Estimated by a model fitted to DFT

{"formula": "LuMg(110) grown on TaC(100)", "xc": "ML-estimated r²SCAN+rVV10", "work of separation (WoS) [J/m2]": 2.78}
{"formula": "P-31c Ti3O(0001) on P6322 Ni3N(0001)", "xc": "ML-estimated r²SCAN+rVV10", "work of separation (WoS) [J/m2]": 6.24}
{"formula": "Cu(111) on GaN(11−20) (wurtzite structure)", "xc": "ML-estimated r²SCAN+rVV10", "remark": "this method failed its lab check", "interfacial cleavage energy [J/m2]": 1.77}
{"formula": "Sr(0001) grown on monoclinic MoO2(010)", "xc": "ML-estimated r²SCAN+rVV10", "work of separation (WoS) [J/m2]": 2.38}
{"formula": "Zr2Se(100) grown on VRh3(110)", "xc": "ML-estimated r²SCAN+rVV10", "work of separation (WoS) [J/m2]": 3.1}
{"formula": "F-43m AgI(110) on Pnma La2TiO5(100)", "xc": "ML-estimated r²SCAN+rVV10", "work of separation (WoS) [J/m2]": 0.63}
{"formula": "Ti(10-11) grown on ZrB2(11-20)", "xc": "ML-estimated r²SCAN+rVV10", "work of separation (WoS) [J/m2]": 4.75}
{"formula": "Pd2Ge(10-10) grown on HgCdO2(11-1)", "xc": "ML-estimated r²SCAN+rVV10", "remark": "this method failed a lab check: work of separation", "work of separation (WoS) [J/m2]": 1.88}
{"formula": "LaRu2(110) grown on SrRuO3(100)", "xc": "ML-estimated r²SCAN+rVV10", "work of separation (WoS) [J/m2]": 3.61}
{"formula": "Fm-3m Co2MnSi(110) on P63/mmc LiO(11-20)", "xc": "ML-estimated r²SCAN+rVV10", "remark": "this method failed a lab check: work of separation", "work of separation (WoS) [J/m2]": 2.68}
{"formula": "SrPd5(10-10) grown on HgPo(100)", "xc": "ML-estimated r²SCAN+rVV10", "work of separation (WoS) [J/m2]": 2.42}
{"formula": "YRh2(100) grown on ZrSi(010)", "xc": "ML-estimated r²SCAN+rVV10", "work of separation (WoS) [J/m2]": 3.87}
{"formula": "AlInAs2(001) [zincblende (100)] grown on ZnTe(100)", "xc": "ML-estimated r²SCAN+rVV10", "work of separation (WoS) [J/m2]": 1.01}
{"formula": "Os(0001) grown on ScNi2(111)", "xc": "ML-estimated r²SCAN+rVV10", "work of separation (WoS) [J/m2]": 5.26}
{"formula": "Dy2O3(110) grown on trigonal La2O3(01-11)", "xc": "ML-estimated r²SCAN+rVV10", "work of separation (WoS) [J/m2]": 1.43}
{"formula": "P-3m1 BaMg2Sb2(0001) on P-62m CaAgP(10-10)", "xc": "ML-estimated r²SCAN+rVV10", "work of separation (WoS) [J/m2]": 1.31}
{"formula": "YGe3(010) grown on Ca2Si(001)", "xc": "ML-estimated r²SCAN+rVV10", "remark": "this method failed a lab check: work of separation", "work of separation (WoS) [J/m2]": 1.51}
{"formula": "CdTe(100) grown on BAs(100)", "xc": "ML-estimated r²SCAN+rVV10", "work of separation (WoS) [J/m2]": 1.16}
{"formula": "Zr5Ge3(10-10) grown on PrPt2(100)", "xc": "ML-estimated r²SCAN+rVV10", "work of separation (WoS) [J/m2]": 3.45}
{"formula": "Pt(110) grown on TaIr3(110)", "xc": "ML-estimated r²SCAN+rVV10", "work of separation (WoS) [J/m2]": 6.9}
{"formula": "Pm-3m ErMg(111) on C2/c SrAl4O7(100)", "xc": "ML-estimated r²SCAN+rVV10", "remark": "this method failed a lab check: work of separation", "work of separation (WoS) [J/m2]": 1.77}
{"formula": "V(100) grown on BiOBr(001)", "xc": "ML-estimated r²SCAN+rVV10", "remark": "this method failed a lab check: work of separation", "work of separation (WoS) [J/m2]": 0.63}
{"formula": "HoS(100) grown on SrTiO3(100)", "xc": "ML-estimated r²SCAN+rVV10", "remark": "this method failed a lab check: work of separation", "work of separation (WoS) [J/m2]": 2.58}
{"formula": "Ca(100) grown on SrO2(001)", "xc": "ML-estimated r²SCAN+rVV10", "remark": "this method failed a lab check: work of separation", "work of separation (WoS) [J/m2]": 5.99}